A fitted model's guesses for possibly hypothetical materials (not calculations):

We ran ML-r2SCAN+rVV10 with HSE06 band edges on Cmcm MgTi2O5(110) on P21/m TiS3(001) and found that its valence band step from TiS3 to MgTi2O5 is -1.55 eV.